Learned estimates of DFT results for materials that may not exist

With ML-r2SCAN, we obtain for AlZr2O8As (space group I-4, No. 82) a valence-band hole effective mass of 3.6 m_0. Calculations on Ti2V3O10 (space group Pmn21) with ML-r2SCAN+U yield a valence-band hole effective mass of 5.5 m_0. Calculations on SrNaRbSe2 (space group C2/c, No. 15) with ML-r2SCAN+rVV10 yield a valence-band hole effective mass of 2.12 m_0. With ML-r2SCAN, we obtain for TlRhP2O8 (space group R-3, No. 148) a valence-band hole effective mass of 4.4 m_0. With ML-r2SCAN, we obtain for Ca2K3Cl2F5 (space group P-3m1, No. 164) a valence-band hole effective mass of 6.6 m_0. Calculations on W2YInO8 (space group I-4m2, No. 119) with ML-r2SCAN+U yield a valence-band hole effective mass of 1.95 m_0. With ML-r2SCAN, we obtain for Al10BaS16 (space group P-1, No. 2) a valence-band hole effective mass of 2.67 m_0. With ML-r2SCAN, we obtain for WBa2O5 (space group Pna21, No. 33) a valence-band hole effective mass of 9.5 m_0. With ML-r2SCAN, we obtain for K2SrTa2O7 (space group I4/mmm) a valence-band hole effective mass of 3.6 m_0. With ML-r2SCAN, we obtain for TiK2Si6O15 (space group Cc, No. 9) a valence-band hole effective mass of 7.9 m_0. With ML-r2SCAN+rVV10, we obtain for AcBa2NaSe4 (space group P2/m, No. 10) a valence-band hole effective mass of 1.25 m_0. Calculations on Li2Ag2CdCl6 (space group C2/m) with ML-r2SCAN yield a valence-band hole effective mass of 1.88 m_0. Calculations on ScLiRbF5 (space group C2/c, No. 15) with ML-r2SCAN yield a valence-band hole effective mass of 15.5 m_0. With ML-r2SCAN, we obtain for AuNa8RbXeO10 (space group P-1, No. 2) a valence-band hole effective mass of 10.0 m_0. Calculations on AuRb5Br4 (space group I4/mmm, No. 139) with ML-r2SCAN+rVV10 yield a valence-band hole effective mass of 1.16 m_0. Calculations on PbTl2S3 (space group C2/m, No. 12) with ML-r2SCAN+rVV10 yield a valence-band hole effective mass of 0.45 m_0.